Surrogate-model predictions (not first-principles results)

When non-crystalline TeAlNbOx (Te:Al:Nb = 49:30:21) is calculated with ML-r2SCAN+rVV10 (remark: a learned potential made the glass), the Young modulus is 62 GPa.

We ran ML-DFT-r2SCAN on the V-Cr-Sn-Ir compound V15CrSnIr6 (C2/m, No. 12) and found that its predicted energy gap is 0.00 eV.

We ran ML-DFT-r2SCAN on largely disordered CdPt/ZrO2 (remark: a learned potential made the glass) and found that its work per unit area to separate the interface without relaxation is 1.38 J/m2.

We ran ML-DFT-r2SCAN on TiZn3 in contact with Si(001) and found that its interface energy is 0.66 J/m2.

When non-crystalline Si–As–Sb–Te (12 at.% Si, 43 at.% As, 25 at.% Sb and 20 at.% Te) is calculated with ML-r2SCAN+D3 (remark: a learned potential made the glass), the predicted band gap (tail states excluded) is 1.12 eV.

We ran ML-HSE06 with spin–orbit coupling on InP0.0625As0.9375/Al0.625In0.375Sb on In0.5Ga0.5Sb(001) (remark: this method failed a lab check) and found that its barrier height for electrons going from InAs0.9375P0.0625 to In0.375Al0.625Sb is 1.41 eV.

When Sn3Zr2Hf2Sr4O17 (Fm-3m, No. 225) is calculated with ML-DFT-r2SCAN, the hole effective mass m_h* is 1.44 m_0.

We ran ML-r2SCAN+rVV10 on CuZn(110) on Sn-ended CaSnO3(010) (orthorhombic perovskite structure) (remark: this method failed a lab check) and found that its work of separation W_sep is 1.54 J/m2.